A fitted model's guesses for materials that may not exist (not first-principles results).

Calculations on MgNi5Ga2 [I4/mmm] with ML-DFT-r2SCAN yield a formation enthalpy of -0.24 eV/atom. With ML-DFT-r2SCAN, we obtain for Ga6V2Zr3 [Pmmn, #59] a formation enthalpy of -0.55 eV/atom. With ML-r²SCAN+U, we obtain for Cu2AgCl6 [P-1, #2] a formation enthalpy of -0.67 eV/atom. Calculations on Sn3CuGa3EuSr2 [Pmn21, #31] with ML-DFT-r2SCAN yield a formation enthalpy of -0.55 eV/atom. With ML-DFT-r2SCAN, we obtain for GeScTaS [P3m1, #156] a formation enthalpy of -1.06 eV/atom. Calculations on AlCuSc4 [Pmmn, #59] with ML-DFT-r2SCAN yield a formation enthalpy of -0.23 eV/atom. With ML-DFT-r2SCAN, we obtain for GaZnSr2 [Imm2, #44] a formation enthalpy of -0.32 eV/atom. Calculations on Mo2TaHfC4 [Pnnm, #58] with ML-DFT-r2SCAN yield a formation enthalpy of -0.48 eV/atom. Calculations on La5NO4 [R-3m, #166] with ML-DFT-r2SCAN yield a formation enthalpy of -2.75 eV/atom. Calculations on CrMnMgO4 [Imma, #74] with ML-r²SCAN+U yield a formation enthalpy of -2.49 eV/atom. Calculations on Cr8O15 [R-3, #148] with ML-DFT-r2SCAN yield a formation enthalpy of -2.19 eV/atom. Calculations on CoMn2F [Imm2, #44] with ML-DFT-r2SCAN yield a formation enthalpy of -0.91 eV/atom. Calculations on Ti3TlS6 [P4332, #212] with ML-DFT (LDA) yield a formation enthalpy of -1.30 eV/atom. With ML-DFT-r2SCAN, we obtain for GaMnTaB [P-3m1, #164] a formation enthalpy of -0.37 eV/atom. With ML-r²SCAN+rVV10, we obtain for Li2SO3 [Cmc21, #36] a formation enthalpy of -1.96 eV/atom. With ML-DFT-r2SCAN, we obtain for PCoCuIn [I4mm, #107] a formation enthalpy of -0.15 eV/atom.